Estimates for ideal, clean interfaces

{"compound": "LuS(100) [Fm3̄m] on ScAlN₂(010) [Pmc2₁] [wurtzite (10-10)]", "method": "ML-r2SCAN+rVV10", "remark": "this method failed a lab check: work of separation", "separation work [J m-2]": 1.34}
{"compound": "HoTl(100) [Pm3̄m] on VIr₃(100) [Pm3̄m]", "method": "ML-r2SCAN+rVV10", "separation work [J m-2]": 4.69}
{"compound": "ZrS₃(001) [P2₁/m] on ZnSiN₂(010) [Pna2₁]", "method": "ML-r2SCAN+rVV10", "separation work [J m-2]": 0.38}
{"compound": "Re(0001) in contact with Ni₂B(101)", "method": "ML-r2SCAN+rVV10", "remark": "this method has passed no lab check, and failed one on pairs that react", "ideal work of separation (W_sep) [J m-2]": 5.17}
{"compound": "ScGe₂(021) [Cmcm] on Rh(100) [Fm3̄m]", "method": "ML-r2SCAN+rVV10", "separation work [J m-2]": 4.42}
{"compound": "Ir(100) [Fm3̄m] on Ge₂Sb₂Te₅(0001) [P3̄m1]", "method": "ML-r2SCAN+rVV10", "remark": "this method failed a lab check: work of separation", "separation work [J m-2]": 2.14}
{"compound": "P63mc AlN(10-10) on Pmn21 Cu2CdSiS4(010)", "method": "ML-r2SCAN+rVV10", "separation work [J m-2]": 0.85}
{"compound": "P4/mmm NbIr(101) on P-3m1 BaMg2Bi2(10-11)", "method": "ML-r2SCAN+rVV10", "remark": "this method failed a lab check: work of separation", "separation work [J m-2]": 1.68}
{"compound": "Ti(101̄1) [P6₃/mmc] on Ir₃Si(001) [I4/mcm]", "method": "ML-r2SCAN+rVV10", "separation work [J m-2]": 6.53}
{"compound": "CoSi(110) [P2₁3] on NbFeSb(110) [F4̄3m]", "method": "ML-r2SCAN+rVV10", "remark": "this method failed a lab check: work of separation", "separation work [J m-2]": 3.61}
{"compound": "WN(0001) [P6̄m2] on BiI₃(011̄2) [R3̄]", "method": "ML-r2SCAN+rVV10", "remark": "this method failed a lab check: work of separation", "separation work [J m-2]": 1.43}
{"compound": "IrGe(011) [Pnma] on Mo₅Si₃(101) [I4/mcm]", "method": "ML-r2SCAN+rVV10", "separation work [J m-2]": 3.43}
{"compound": "Pm-3m PrCd(110) on R-3m KLaO2(10-14)", "method": "ML-r2SCAN+rVV10", "remark": "this method failed a lab check: work of separation", "separation work [J m-2]": 0.79}
{"compound": "RbO(011) [Immm] on CaPtO₃(001) [Cmcm]", "method": "ML-r2SCAN+rVV10", "separation work [J m-2]": 0.81}
{"compound": "HfSe₃(101̄) [P2₁/m] on CdCl₂(0001) [R3̄m]", "method": "ML-r2SCAN+rVV10", "separation work [J m-2]": 0.24}
{"compound": "Hf₃Si₂(110) [P4/mbm] on Mo₅Ge₃(101) [I4/mcm]", "method": "ML-r2SCAN+rVV10", "separation work [J m-2]": 4.54}
{"compound": "Fddd TiSi2(111) on R-3m Bi2Te2Se(0001)", "method": "ML-r2SCAN+rVV10", "remark": "this method failed a lab check: work of separation", "separation work [J m-2]": 0.46}
{"compound": "Ag₂BaSnSe₄(001) [I222] on RbHgF₃(100) [Pm3̄m]", "method": "ML-r2SCAN+rVV10", "separation work [J m-2]": 1.06}
{"compound": "P63/mmc Zr(10-10) on Fm-3m HoS(100)", "method": "ML-r2SCAN+rVV10", "separation work [J m-2]": 1.96}
{"compound": "P21/m Nb2Se3(10-1) on F-43m BAs(110)", "method": "ML-r2SCAN+rVV10", "remark": "this method failed a lab check: work of separation", "separation work [J m-2]": 0.71}
{"compound": "Nb₃Al₂C(110) [P4₁32] on MgTe₂(110) [Pa3̄]", "method": "ML-r2SCAN+rVV10", "remark": "this method failed a lab check: work of separation", "separation work [J m-2]": 2.56}
{"compound": "NaCl(110) [Fm3̄m] on BaWO₄(001) [I4₁/a]", "method": "ML-r2SCAN+rVV10", "separation work [J m-2]": 0.54}
{"compound": "CuZn(110) in contact with SrO(001)", "method": "ML-r2SCAN+rVV10", "remark": "this method failed a lab check: a work of adhesion's change between two substrates", "ideal work of separation (W_sep) [J m-2]": 0.9}
{"compound": "Ibam SiSe2(100) on Cmcm InI(010)", "method": "ML-r2SCAN+rVV10", "separation work [J m-2]": 0.15}
{"compound": "Ir(111) on MgAl2O4(001) (spinel structure)", "method": "ML-r2SCAN+rVV10", "remark": "this method failed a lab check: a work of adhesion's change between two substrates", "ideal work of separation (W_sep) [J m-2]": 0.9}
{"compound": "Ce(001) in contact with Mo₂C(110)", "method": "ML-r2SCAN+rVV10", "remark": "this method has passed no lab check, and failed one on pairs that react", "ideal work of separation (W_sep) [J m-2]": 3.95}
{"compound": "Tl(0001) in contact with OsO₂(101)", "method": "ML-r2SCAN+rVV10", "remark": "this method has passed no lab check, and failed one on pairs that react", "ideal work of separation (W_sep) [J m-2]": 1.08}
{"compound": "ZrMo₂(110) [Fd3̄m] on Cu₂SnS₃(010) [Cc]", "method": "ML-r2SCAN+rVV10", "remark": "this method failed a lab check: work of separation", "separation work [J m-2]": 3.64}
{"compound": "Mo(110) [Im3̄m] on Sr(101̄0) [P6₃/mmc]", "method": "ML-r2SCAN+rVV10", "separation work [J m-2]": 2.15}
{"compound": "Sn(100) in contact with Ca-terminated CaTiO₃(010)", "method": "ML-r2SCAN+rVV10", "remark": "this method failed a lab check: a work of adhesion's change between two substrates", "ideal work of separation (W_sep) [J m-2]": 0.53}
{"compound": "R-3m Ba2NF(01-12) on Ibam Ba2ZnBi2(110)", "method": "ML-r2SCAN+rVV10", "separation work [J m-2]": 0.68}
{"compound": "P21/m In6S7(001) on Pnma PbBr2(001)", "method": "ML-r2SCAN+rVV10", "separation work [J m-2]": 0.26}